Machine-learning estimates, not calculations

Crystal & System & Theory & Remark & Result \\
\hline
SiC & Mn_C bound to a nearest-neighbour C vacancy in the -1 charge state, 3C & ML-estimated r2SCAN & - & activation energy for migration 4.84 eV \\
ferroelectric orthorhombic HfO2 & Ca on Hf's site next to W on Hf's site & estimated HSE06 & shallow levels aren't counted & transition level above valence band (-5/-6) 5.67 eV \\
corundum (Al2O3) & complex of a C atom occupying an Al site and a Cu_i interstitial & surrogate HSE06 & - & energy gain upon C_Al(-3) + Cu_i(0) → C_Al–Cu_i(-3) 4.67 eV \\